Estimated by a model fitted to DFT

At the ML-predicted r2SCAN+rVV10 level, LaMg(111) on top of BaMoO3(100) shows a work of separation of 2.98 J/m².

At the ML-predicted r2SCAN+rVV10 level, TiTe2(0001) on top of TaP(103) shows a work of separation of 0.52 J/m².

According to ML-predicted r2SCAN+rVV10, Ti-terminated TiB2(0001) with a CuZn(110) overlayer (remark: this method has passed no lab check, and failed one on pairs that react) has a work of separation of 4.1 J/m².

According to ML-predicted r2SCAN+rVV10, LaRu2(111) on top of TlF(001) (remark: this method failed a lab check: work of separation) has a work of separation of 1.71 J/m².

At the ML-predicted r2SCAN+rVV10 level, Fm-3m Au(100) on Cmcm ScSi(010) shows a work of separation of 2.76 J/m².

According to ML-predicted r2SCAN+rVV10, V3Sb(100) on top of Pt(111) has a work of separation of 4.73 J/m².

At the ML-predicted r2SCAN+rVV10 level, BaSnO3(100) on top of PbS(110) shows a work of separation of 1.12 J/m².

At the ML-predicted r2SCAN+rVV10 level, LaCu2(0001) on top of V6C5(0001) shows a work of separation of 3.68 J/m².

At the ML-predicted r2SCAN+rVV10 level, P63/mcm Hf5Ge3(0001) on Pnma Pt3Ge2(100) shows a work of separation of 4.43 J/m².

According to ML-predicted r2SCAN+rVV10, P63/mmc Er(0001) on Pmc21 InGaN2(010) [wurtzite (10-10)] (remark: this method failed a lab check: work of separation) has a work of separation of 3.39 J/m².

According to ML-predicted r2SCAN+rVV10, LiOH(001) on top of BaS3(001) has a work of separation of 0.17 J/m².

At the ML-predicted r2SCAN+rVV10 level, Hf3AlN(001) on top of Cu(100) shows a work of separation of 3.31 J/m².

According to ML-predicted r2SCAN+rVV10, tetragonal BaTiO3(110) on top of tetragonal PbTiO3(100) has a work of separation of 1.58 J/m².

At the ML-predicted r2SCAN+rVV10 level, NbN(001) with a Rh(001) overlayer (remark: this method has passed no lab check, and failed one on pairs that react) shows a work of separation of 3.67 J/m².

According to ML-predicted r2SCAN+rVV10, TmIn3(111) on top of ZnPtF6(01-12) (remark: this method failed a lab check: work of separation) has a work of separation of 2.22 J/m².

At the ML-predicted r2SCAN+rVV10 level, LaRh2(110) on top of BaSrTi2O6(100) [perovskite (110)] (remark: this method failed a lab check: work of separation) shows a work of separation of 1.87 J/m².

At the ML-predicted r2SCAN+rVV10 level, Nb3Te(111) on top of ThN(111) shows a work of separation of 2.92 J/m².

According to ML-predicted r2SCAN+rVV10, F-43m VFeSb(110) on Pm-3m CsAu(110) has a work of separation of 1.39 J/m².

At the ML-predicted r2SCAN+rVV10 level, Sn(101) on top of KO(110) (remark: this method failed a lab check: work of separation) shows a work of separation of 0.62 J/m².

At the ML-predicted r2SCAN+rVV10 level, SnO2(100) on top of CaZrO3(100) shows a work of separation of 2.12 J/m².

According to ML-predicted r2SCAN+rVV10, Fd-3m LiZn(100) on I-43m Ca4Al6O13(100) (remark: this method failed a lab check: work of separation) has a work of separation of 1.19 J/m².

At the ML-predicted r2SCAN+rVV10 level, TiGe2(010) on top of GaF3(0001) (remark: this method failed a lab check: work of separation) shows a work of separation of 1.66 J/m².

At the ML-predicted r2SCAN+rVV10 level, Ag3Sn(100) on top of Nb2AlC(0001) shows a work of separation of 3.66 J/m².

At the ML-predicted r2SCAN+rVV10 level, YbPd(110) on top of CdTe(110) (remark: this method failed a lab check: work of separation) shows a work of separation of 1.6 J/m².

At the ML-predicted r2SCAN+rVV10 level, Lu(10-10) on top of CaZn2P2(0001) (remark: this method failed a lab check: work of separation) shows a work of separation of 2.35 J/m².

According to ML-predicted r2SCAN+rVV10, YNi2(111) on top of CuTe(001) has a work of separation of 2.05 J/m².

According to ML-predicted r2SCAN+rVV10, Mo3Ga(100) on top of Pt(100) has a work of separation of 5.71 J/m².

At the ML-predicted r2SCAN+rVV10 level, Sn(100) on SiC(110) (zinc blende structure) (remark: this method failed its lab check) shows a work of separation of 1.83 J/m².

According to ML-predicted r2SCAN+rVV10, Yb(110) on top of FeRh(110) has a work of separation of 2.12 J/m².

According to ML-predicted r2SCAN+rVV10, Pd(100) on top of NbP(101) has a work of separation of 4.09 J/m².

At the ML-predicted r2SCAN+rVV10 level, BaTe(100) on top of CaPtO3(110) shows a work of separation of 1.36 J/m².

According to ML-predicted r2SCAN+rVV10, Co-terminated CoSi(111) with a Sc(0001) overlayer (remark: this method has passed no lab check, and failed one on pairs that react) has a work of separation of 3.78 J/m².